ML-r²SCAN predicts that Hf2Si on AlAs(001) has an interfacial energy per unit area (γ_int) of 0.84 J/m².